Values estimated by a neural network (not calculations):

compound  space group  functional  shear modulus [GPa]
Li₄CaZr₃N₆  No. 12  ML-r2SCAN  120
Mg₄Np₂O₉  No. 122  ML-r2SCAN+U  66
Cu12GaGe3  P4/mmm  ML-r2SCAN  50
La2NiPt4As3  P-4m2  ML-r2SCAN  35
K3Na3Sc2In4O12  P-3m1  ML-r2SCAN  61
Ho4Si7PIr12  P6/mmm  ML-r2SCAN  114
Mg₂Nb₂Te₂O₁₃  No. 15  ML-r2SCAN  68
Y₄AlTe₃  No. 13  ML-r2SCAN  34
Yb₅SbP₄  No. 12  ML-r2SCAN+rVV10  36
CaAsO4  Cmmm  ML-r2SCAN+U  66
SnV16Si7O56  Pm  ML-r2SCAN  43
Zr₆Zn₂₃Si  No. 225  ML-r2SCAN+rVV10  63